Estimates, from a fitted model

compound | ML-estimated elastic stiffness c_12 [GPa]
Hg0.8Ca0.2Te | 31.1
CsRbBr2 | 7.4
Cr0.9977Ni0.0023 | 66
AgCl0.06I0.94 | 23.3
KRb0.9Cs0.1Cl2 | 7.3
SrV | 18.4
F2 | 3.57
ZrP22 | 20.6
Ho2Zr2O7 (Fd-3m) | 103
La0.4Pt3.6 | 167
Fe2Zr2O7 | 151
Au0.92Ge0.08 | 130
Ba3CaAs2O9 | 56
Fe2CuSn | 105
Rb2NaSmCl6 | 11.0
Fe0.83Ni0.17 | 132
YbGe3 | 37.1
Bi0.22Pb0.78 | 39.9
BaCo2 | 37.6
Tb4CdOs | 46.1
NaCdF3 (Pm-3m) | 37.4
Nb0.3Mo0.7 | 158
thallic sulfide (Tl2S3) | 15.5
SrBr0.8I1.2 | 13.6